Neural-network predictions for materials that may not exist (not calculations).

We ran ML-DFT-HSE06 on SnO(WO<sub>4</sub>) (P2<sub>1</sub>2<sub>1</sub>2<sub>1</sub>) and found that its net magnetization is 0.000 μB per atom.

We ran ML-r2SCAN+D4 on CuTiAlF7 (Imma) and found that its net magnetization is 0.040 μB per atom.